Machine-learning estimates, not calculations

YbIn(100) covered by Ti₃Ge(110) was studied in ML-r2SCAN+rVV10, where its work of separation per unit area equals 2.37 J m-2.

P21/c Co2Al9(001) on P4/nmm ThOSe(001) was studied in ML-r2SCAN+rVV10 (remark: this method failed a lab check: work of separation), where its work of separation per unit area equals 0.8 J m-2.

InPO₄(112) covered by Mg(0001) was studied in ML-r2SCAN+rVV10 (remark: this method failed a lab check: work of separation), where its work of separation per unit area equals 1.74 J m-2.

Fm-3m LaS(100) on F-43m GaSb(100) was studied in ML-r2SCAN+rVV10 (remark: this method failed a lab check: work of separation), where its work of separation per unit area equals 1.5 J m-2.

ZnCN₂(100) covered by AlGaAs₂(001) [zincblende (100)] was studied in ML-r2SCAN+rVV10, where its work of separation per unit area equals 0.56 J m-2.

WSi₂(101) covered by AuZn(110) was studied in ML-r2SCAN+rVV10, where its work of separation per unit area equals 2.31 J m-2.

Within ML-r2SCAN+rVV10, Pm-3m VTc(110) on P4/nmm Ba2OTe(001) (remark: this method failed a lab check: work of separation) is found to have a work of separation per unit area of 1.06 J m-2.

cubic GeTe(100) covered by Mo₃B₂(201) was studied in ML-r2SCAN+rVV10 (remark: this method failed a lab check: work of separation), where its work of separation per unit area equals 2.18 J m-2.

Pm-3m PrHg(110) on R-3m B13C2(01-15) was studied in ML-r2SCAN+rVV10, where its work of separation per unit area equals 2.82 J m-2.

Within ML-r2SCAN+rVV10, NaF(100) covered by SiC₂N₄(110) is found to have a work of separation per unit area of 0.1 J m-2.

Pm-3m YbHg(110) on P42/mnm SnO2(100) was studied in ML-r2SCAN+rVV10 (remark: this method failed a lab check: work of separation), where its work of separation per unit area equals 2.39 J m-2.

Within ML-r2SCAN+rVV10, SrWO₄(001) covered by K₂HgO₂(001) is found to have a work of separation per unit area of 0.43 J m-2.

Within ML-r2SCAN+rVV10, CrSi₂(101̄0) covered by HfW₂(110) (remark: this method failed a lab check: work of separation) is found to have a work of separation per unit area of 5.7 J m-2.

Within ML-r2SCAN+rVV10, AgCd₂GaS₄(110) covered by YH₂(111) (remark: this method failed a lab check: work of separation) is found to have a work of separation per unit area of 1.22 J m-2.

Ti₂AlN(0001) covered by HfB₁₂(110) was studied in ML-r2SCAN+rVV10, where its work of separation per unit area equals 5.52 J m-2.

YAlO₃(110) covered by Cd(0001) was studied in ML-r2SCAN+rVV10 (remark: this method failed a lab check: work of separation), where its work of separation per unit area equals 0.68 J m-2.